Formula & Theory & Remark & Work of separation [J/m²] \\
\hline
Cu$_{3}$Au (111)/CuAl2-type Ni$_{2}$B (101) interface & ML-r2SCAN+rVV10 & this method failed a lab check & 3.45 \\